Calculated results with some random noise added

## rutile TiO2, interstitial Br diffusion, charge state +1
approximate DFT (r2SCAN) results
migration barrier (in all three dimensions): 1.27 eV

## GeO2 in P42/mnm, Ta migration by the vacancy mechanism, rutile, on Ge's site, paired with a vacancy of Ge, charge -3
approximate DFT (r2SCAN) results
migration barrier (along [0 0 1]): 4.13 eV

## ordered zinc-blende In0.5Ga0.5As, interstitial K diffusion, charge state +1
approximate DFT (r2SCAN) results
migration barrier (in all three dimensions): 1.15 eV

## rock-salt MgO, interstitial Sb diffusion, charge state -1
approximate DFT (r2SCAN) results
migration barrier (in all three dimensions): 0.75 eV